Rough figures, taken from calculations and perturbed at random.

At the approximate HSE06 (VASP, unrelaxed) level, the change in electron Schottky barrier height for B_i in the a-Ti0.33(Si,Ge)0.67 layer of a contact to Si0.5Ge0.5 (site 2, coordination shell of 1 Ti, sample #4) is 0.11 eV.
Estimated metastable (0/+1) donor level above the valence band for the Sr_Hf-V_O complex in ferroelectric orthorhombic HfO2 (approximate DFT-HSE06): 0.59 eV.
Question: For C on O's site in monoclinic HfO2 (P21/c), what is the (+3/+4) transition level above the valence band in approximate DFT-HSE06? Answer: about 2.96 eV.
In the approximate DFT-r2SCAN description of Nb on Ti's site next to a vacancy of O in tetragonal SrTiO3 (I4/mcm) (remark: sensitive to the host's soft mode; the perfect host can distort, which the reference lacks), the ΔE relative to the closest pair (lowest found, q = +3, d = 4.37 Å) is about -0.37 eV.
For the migration barrier in the (0 1 0) plane for In migration by the vacancy mechanism in HfO2 (Pca21, polar orthorhombic, on Hf's site, paired with a vacancy of Hf, charge -5) (remark: The guest and the vacancy have formal charges of one sign, so they may repel, and be kept together only by the definition; The r2SCAN search in 96 sites also met a path whose top is at only about 2.2 eV), the approximate DFT-r2SCAN value is about 3.17 eV.
System: the Nb_Hf-H_i complex in m-HfO2; functional: approximate DFT-r2SCAN; acceptor ionization energy (-1/0): about 3.4 eV.
Entry for F migration by the vacancy mechanism in BN (F-43m, zinc-blende, on N's site, paired with a vacancy of N, charge +3) (remark: The guest and the vacancy have formal charges of one sign, so they may repel, and be kept together only by the definition): approximate DFT-HSE06 highest saddle-point energy for solute jumps = about 5.1 eV.
In the approximate DFT-HSE06 description of vacancy-mediated Sc diffusion on the In sublattice in bixbyite In2O3 (Ia-3, cubic, 3- charge state), the highest saddle-point energy for solute jumps is 2.2 eV.
For the hydrogen interstitial at the interface between Al0.25Ga0.75As and the GaAs(001) substrate (1.56×10¹⁴ cm⁻²), we find the approximate DFT-HSE06 dopant energy at the interface relative to that in bulk GaAs to be -0.07 eV.
The short answer is that the approximate DFT-r2SCAN free energy of grain boundary segregation for the B impurity in Ni at T = 500 K is -1.86 eV.
When the Zr_Si-Na_i complex in α-quartz SiO2 is treated with approximate DFT-HSE06, the complex binding energy (isolated defects minus complex) for Fermi level at the valence band maximum is about 0.16 eV.
Question: For Na migration by the interstitial mechanism in Al2O3 (C2/m, θ-phase, charge +1), what is the E_mig along [0 1 0] in approximate DFT-r2SCAN? Answer: about 0.51 eV.
Density functional theory with approximate DFT-HSE06 puts the complex binding energy (isolated defects minus complex) for Fermi level in the middle of the gap for the C_N-V_B complex in BN (F-43m, cubic) (remark: C_N–v_B can rearrange into a lower defect) at 0.6 eV.
